Surrogate-model predictions

[ML-predicted HSE06] rock-salt MgO, S on O's site next to a vacancy of Mg (remark: shallow levels aren't counted): transition level above valence band (+2/+1) = 1.42 eV
[ML-estimated HSE06] cubic Y2O3 (Ia-3), one C atom in place of a host O atom directly beside Si on the Y sublattice (remark: shallow levels aren't counted): E(+5/+3) − E_VBM = 2.35 eV
[ML-estimated HSE06] monoclinic ZrO2 (P21/c), Hf-on-Zr substitution next to the W_Zr substitutional defect (remark: shallow levels aren't counted): transition level above valence band (0/-1) = 4.83 eV
[ML-estimated HSE06] CaF2 (Fm-3m), Sn atom occupying a Ca site next to an extra, interstitial Co atom (remark: shallow levels aren't counted): +1/0 charge-state transition energy above the VBM = 6.84 eV
[surrogate HSE06] θ-Al2O3, single F atom replacing O directly beside substitutional P on the Al site (remark: shallow levels aren't counted): thermodynamic charge transition level (-1/-3) from the valence band = 6.16 eV
[ML-HSE06] diamond cubic Si (Fd-3m), N_i-Si_i complex (remark: shallow levels aren't counted): ε(+1/-1) above the valence band maximum = 1.09 eV
[ML-predicted HSE06] wurtzite BeO, Hf_Be substitution beside Cl at an O site (remark: shallow levels aren't counted): +3/+1 ionization level above the VBM = 5.58 eV
[ML-HSE06] monoclinic HfO2, 1NN complex of substitutional Hf on the O site with a single Sn atom replacing Hf (remark: shallow levels aren't counted): (+2/0) level measured from the valence band maximum = 3.71 eV
[surrogate HSE06] 4H-SiC (P63mc), interstitial Cl atom directly beside H on the C sublattice (remark: shallow levels aren't counted): transition level above valence band (0/-1) = 2.27 eV
[ML-predicted HSE06] tetragonal SnO, tin vacancy beside zirconium at a tin site (remark: shallow levels aren't counted): transition level above valence band (-1/-2) = 0.17 eV
[ML-HSE06] wurtzite GaN, complex of substitutional oxygen on the nitrogen sublattice and interstitial cobalt (remark: shallow levels aren't counted): thermodynamic charge transition level (+2/0) from the valence band = 2.96 eV
[estimated HSE06] alpha-quartz SiO2 (P3221), complex of Cu occupying one Si site and F at a site normally held by O at nearest-neighbour separation (remark: shallow levels aren't counted): ε(0/-1) − E_V = 2.19 eV
[estimated HSE06] bulk hexagonal BN, B replacing a N atom next to a Nb_B substitution (remark: shallow levels aren't counted): thermodynamic charge transition level (0/-1) from the valence band = 4.01 eV
[ML-estimated HSE06] wurtzite AlN, nearest-neighbor pair of a Mn atom at an interstitial site and an As atom occupying a N site (remark: shallow levels aren't counted): position of the +4/+3 level above the VBM = 0.1 eV
[ML-HSE06] α-Ge, nearest-neighbor pair of a sodium atom at an interstitial site and a copper atom at an interstitial site (remark: shallow levels aren't counted): energy of the +2/0 transition above the valence band top = 0.64 eV
[surrogate HSE06] β-Ga2O3, interstitial C next to interstitial H (remark: shallow levels aren't counted): +3/+2 ionization level above the VBM = 2.04 eV